{"compound": "Gd2MgO4", "space_group": "Fd-3m", "system": "cobalt atom occupying a magnesium lattice site (CoMg)", "method": "ML-HSE06", "remark": "further charges may be stable", "donor level (+/0) above Ev [eV]": 1.61}
{"compound": "Sr2PbO4", "space_group": "I4/mmm", "system": "sodium at an interstitial site (Na_i)", "method": "an ML model of the study of a defect (r²SCAN, against HSE06's band edges)", "remark": "further charges may be stable", "defect formation energy E_f (EF at midgap, most favorable chemical potentials) [eV]": 0.79}
{"compound": "SrMo2O2(P2O7)2", "space_group": "P2_1/c", "system": "(100) surface plane, from the bulk band edges", "method": "ML-HSE06", "ionisation energy [eV]": 8.73}
{"compound": "GaAlCr2O6", "space_group": "Imm2", "method": "ML-r²SCAN+U", "G [GPa]": 99}
{"compound": "antiperovskite Nd3TlC", "system": "(100) surface plane", "method": "ML-r2SCAN", "ΔE_H* (r2SCAN) [eV]": -1.03}
{"compound": "CaNi2Fe(AsO4)3", "space_group": "Imma", "system": "Ca_i diffusion, ion charge: 2, path: the easiest", "method": "ML-HSE06 on a learned potential's paths", "diffusion energy barrier [eV]": 0.30}
{"compound": "Fm-3m Au(111) on I-42d AgGaSe2(101)", "method": "ML-r²SCAN+rVV10", "remark": "this method failed a lab check", "work of separation per unit area [J/m2]": 1.03}
{"compound": "Ce16Cu2Zr3O40", "space_group": "I4/m", "method": "ML-r2SCAN", "electron effective mass m* [m₀]": 28}
{"compound": "amorphous SiMgOxNy (Si:Mg = 85:15, O:N = 88:12)", "method": "ML-r2SCAN", "remark": "a learned potential made the glass", "estimated gap with tail states [eV]": 3.96}
{"compound": "P4Te2O", "space_group": "R-3m", "method": "ML-r²SCAN+rVV10", "estimated band-gap energy [eV]": 0.00}
{"compound": "Mg3H2O2", "space_group": "R-3m", "method": "ML-r²SCANh", "estimated band-gap energy [eV]": 5.98}
{"compound": "InGa2Si6O2", "space_group": "P-3m1", "method": "ML-GW (G₀W₀@r²SCAN)", "estimated band-gap energy [eV]": 1.38}
{"compound": "Ni9AlGe2", "space_group": "P4/mmm", "method": "ML-r2SCAN", "ωp [eV]": 2.13}
{"compound": "Pd3CrS4", "space_group": "P-43m", "method": "ML-r2SCAN", "average linear thermal expansivity at T = 300 K [×10⁻⁶ K⁻¹]": 9.3}
{"compound": "CaLaZn2CuP3", "space_group": "P6_3/mmc", "method": "ML-r2SCAN", "remark": "without LO-TO splitting", "maximum zone-center phonon frequency (no LO-TO splitting) [cm-1]": 318}
{"compound": "Bi impurity in Ag at T = 550 K", "method": "ML-r2SCAN", "grain boundary segregation free energy [eV]": -0.33}
{"compound": "Sn(100) on WSi2(001) (molybdenum disilicide structure)", "method": "ML-r²SCAN+rVV10", "remark": "this method failed a lab check", "interface separation energy [J/m2]": 1.71}
{"compound": "Sb (01-12) contact to 1L-ZrSe2", "method": "ML-r²SCAN+rVV10", "ideal work of separation (unrelaxed) [J/m2]": 0.36}
{"compound": "CsUVO6", "space_group": "P21/c", "method": "ML-r²SCAN+rVV10", "estimated band-gap energy [eV]": 2.40}
{"compound": "YbPd (110)/CaAgAs (10-10)", "method": "ML-r²SCAN+rVV10 with HSE06 band edges", "remark": "this method failed a lab check", "n-type SBH [eV]": 0.05}
{"compound": "AlSn6Ge", "space_group": "Cm", "system": "migration of the tin vacancy, path: the easiest", "method": "ML-r²SCAN on a learned potential's paths", "diffusion energy barrier [eV]": 0.38}
{"compound": "film of BaGeF6 (11-20) on Er2O2Se (01-11)", "method": "ML-r²SCAN+rVV10", "remark": "this method failed a lab check", "work of separation per unit area [J/m2]": 0.50}
{"compound": "CuPd(110) on Si3N4(0001) (α-silicon nitride structure)", "method": "ML-r²SCAN+rVV10 with HSE06 band edges", "n-type SBH [eV]": 4.19}
{"compound": "Sr0.5Ca0.5TiO3/Sr0.5Pb0.5TiO3 heterojunction on SrHfO3(001)", "method": "an ML model of a dielectric-dependent hybrid+SOC", "remark": "this method failed a lab check", "ΔEc (Sr0.5Pb0.5TiO3 relative to Sr0.5Ca0.5TiO3) [eV]": -0.13}